Task: estimate the ML-r2SCAN+rVV10, from the Fermi surface result for CaLaAlRh (R3m).
Answer: average plasma frequency ω_p 3.29 eV

Task: estimate the ML-r²SCAN result for ReAlGe (Pnma).
Answer: plasma frequency ω_p 1.54 eV